Values estimated by a neural network for possibly hypothetical materials

At the ML-r²SCAN with hybrid band edges level, amorphous Hf0.9Zr0.1O2 on SiGe3 (remark: a learned potential made the glass; this method failed a lab check) shows an electron barrier of 2.29 eV.
According to ML-r²SCAN with hybrid band edges, amorphous Ti0.9Tb0.1O1.95 on InP (remark: a learned potential made the glass; this method failed a lab check; 4f levels left out) has an electron barrier of 1.29 eV.